Rough figures, taken from calculations and perturbed at random.

For reference, the approximate r2SCAN+rVV10 with HSE06 band edges conduction band offset (antimonene relative to MoS2) for antimonene on MoS2 is 0.38 eV.
Property: conduction band offset (BiOCl relative to ZrSeS); system: a bilayer with BiOCl on top of ZrSeS; approximate r2SCAN+rVV10 with HSE06 band edges value: -0.16 eV.
Approximate r2SCAN+rVV10 with HSE06 band edges conduction band offset (WS2 relative to WSi2N4) for WS2 on WSi2N4: -1.1 eV.
Note that the approximate r2SCAN+rVV10 with HSE06 band edges conduction band offset (MoSTe relative to Mo0.75W0.25S2) for a bilayer with MoSTe on top of Mo0.75W0.25S2 is 1.0 eV.
The conduction band offset (MoSTe relative to HfSeS) for MoSTe on HfSeS (remark: unreliable, as it has next to no gap), according to approximate r2SCAN+rVV10 with HSE06 band edges, is about 0.82 eV.
The conduction band offset (Mo0.5W0.5Se2 relative to HfSe2) that approximate r2SCAN+rVV10 with HSE06 band edges assigns to a bilayer with Mo0.5W0.5Se2 on top of HfSe2 is 1.15 eV.
The approximate r2SCAN+rVV10 with HSE06 band edges conduction band offset (MgI2 relative to SnS2) for a bilayer with MgI2 on top of SnS2 is 2.99 eV.
Going by approximate r2SCAN+rVV10 with HSE06 band edges, the conduction band offset (GeH relative to HfS2) for a bilayer with GeH on top of HfS2 (remark: unreliable, as it has next to no gap) should be about 1.44 eV.
For In2Se3-oct on GeSe (remark: unreliable, as it has next to no gap), approximate r2SCAN+rVV10 with HSE06 band edges gives the conduction band offset (In2Se3-oct relative to GeSe) as -1.66 eV.
In the case of HfNI on MoSe2, the conduction band offset (HfNI relative to MoSe2) from approximate r2SCAN+rVV10 with HSE06 band edges is about 0.00 eV.
Next is a bilayer with WSi2N4 on top of HfSe3, where approximate r2SCAN+rVV10 with HSE06 band edges puts the conduction band offset (WSi2N4 relative to HfSe3) at about 1.57 eV.
Turning to a bilayer with Mo0.25W0.75Se2 on top of WS2, the approximate r2SCAN+rVV10 with HSE06 band edges conduction band offset (Mo0.25W0.75Se2 relative to WS2) amounts to -0.02 eV.
